Properties predicted by machine learning for known or invented materials (not simulated directly)

We ran ML-r2SCAN+D4 on Al2NiPt2W4Se6 (Cm) and found that its modulus of rigidity is 37.7 GPa.